These calculated values have been blurred a little, so none is exact.

With approximate r²SCAN (VASP, unrelaxed), the segregation energy from the bulk for a-Ti0.33Si0.67/Si (contact sample 4, dopant: Sn_Si, plane 2, site 2, NN: 4 Si) is -0.07 eV.
We report the approximate r²SCAN (VASP, relaxed, k points: 6) segregation energy from the bulk for a-Ti0.50Si0.50/Si (contact sample 21, dopant: B_Si, plane 3, site 1, NN: 4 Si) as about -0.72 eV.
Based on approximate HSE06 (VASP, unrelaxed, k points: 2), the segregation energy from the bulk for In for Si in plane 1 (site 2, with 1 Ti, 2 Ge and 2 Si as neighbours) at a contact of amorphous Ti0.33(Si,Ge)0.67 on Si0.5Ge0.5, sample 2 is estimated at -0.89 eV.
For reference, the approximate HSE06 + SOC segregation energy from the bulk for the Si0.5Ge0.5/amorphous Ti0.50(Si,Ge)0.50 contact (wide sample 5) with Ge replaced by Sn in atomic layer 1 (site 4, 2 Ti and 2 Si nearest neighbours) is -0.74 eV.
According to approximate HSE06 + SOC, the segregation energy from the bulk for As substituting for Ge in an amorphous Ti0.50(Si,Ge)0.50 contact film on Si0.5Ge0.5 (sample 7, site 3, 1 Ti and 3 Si neighbors) equals about -1.01 eV.
Based on approximate HSE06 (Ansatz, unrelaxed), the segregation energy from the bulk for the boron dopant occupying silicon site 4 (surrounded by 3 Ti, 1 Ge and 2 Si) in the film of an a-Ti0.50(Si,Ge)0.50-on-Si0.5Ge0.5 contact (wide sample 9) is estimated at about -0.2 eV.
Turning to sample 4 of the contact of amorphous Ti0.50(Si,Ge)0.50 on Si0.5Ge0.5 with Ge replaced by P at plane 3, site 4 (3 Ge and 1 Si neighbours), the approximate HSE06 (Ansatz, unrelaxed) segregation energy from the bulk amounts to -0.68 eV.
With approximate r²SCAN (VASP, relaxed), the segregation energy from the bulk for In_Si at the a-Ti0.50(Si,Ge)0.50/Si0.5Ge0.5 interface (wide sample 7, layer 4, site 1, nearest neighbors: 2 Ge, 2 Si) is about -0.29 eV.
Evaluating the segregation energy from the bulk for Si-site Ga at the junction of amorphous Ti0.50(Si,Ge)0.50 with Si0.5Ge0.5 (sample no. 4, layer 2, site no. 1, local environment: 3 Ge, 1 Si) with approximate HSE06 + SOC gives about -0.62 eV.
